According to ML-r²SCAN shifted to the HSE06 gap, K2BeAl4SnHg3Te12 [P2_1] has a refractive index at a wavelength of 589 nm of 3.28.
According to ML-r²SCAN, an AgReO4(110) slab [P-1] (from the bulk band edges) has an EA of 4.58 eV.
At the ML-r²SCAN with HSE06 band edges level, a Pd_Se center in SrZnSnSe4 [Pnnm] (in the growth that favours it most) (remark: further charges may be stable) shows a formation energy at the VBM for charge state -1 of 3.34 eV.
At the ML-r²SCAN level, TaZrCo [Cmcm] shows an average sound velocity of 2.75 km/s.